# Predictions of a model fitted to DFT for materials that may not exist

YGe(010) [Cmcm] contact on Ga2AsP(001) [P-4m2] [zincblende (100)] | ML-r2SCAN+rVV10 with HSE06 band edges (remark: this method failed a lab check) | Schottky barrier to the conduction band 1.1 eV
amorphous 70.1SiO2–16.9La2O3–13Sc2O3 (mol%) | ML-r²SCAN (remark: a learned potential made the glass) | formation energy -3.3 eV/atom
InP0.375As0.625/Al0.1875In0.8125As heterostructure (substrate: InAs(110)) | ML-HSE06 + SOC (remark: this method failed a lab check) | conduction band offset (second layer relative to the first layer) 0.1 eV
Pt(111) coating on Ti-terminated orthorhombic perovskite-type CaTiO3(010) | ML-r2SCAN+rVV10 (remark: this method failed a lab check) | ideal work of separation 1.3 J/m2
TmInO3 (P2_1/m, #11) | ML-HSE06+D3 | formation energy from the elements -2.7 eV/atom
amorphous Si35Ge13S52 | ML-r2SCAN+D3 (remark: a learned potential made the glass) | formation energy -0.4 eV/atom
C10H9N (P2_1/c, #14), (1 1 -2) facet | ML-r2SCAN+rVV10 | VBM depth below vacuum 5.3 eV
film of Ir3Nb on amorphous SiO2 | ML-r²SCAN (remark: a learned potential made the glass; this method failed a lab check) | gate electrode EWF 4.5 eV
La2Ti3NbPd4 (Cmcm, #63) | ML-r²SCAN | estimated energy gap 0.0 eV
Ru2AlB2 (Cmmm, #65), boron vacancy migration, path: the easiest | ML-r2SCAN on a learned potential's paths | migration barrier Em 0.9 eV
TiIr3(100) [Pm-3m] contact on Ba2ZrO4(001) [I4/mmm] | ML-r2SCAN+rVV10 with HSE06 band edges (remark: this method failed a lab check) | Schottky barrier to the conduction band 0.5 eV
IrAs3O9 (P-1, #2), for T = 300 K | ML-r²SCAN | isotopically pure κph 7 W/mK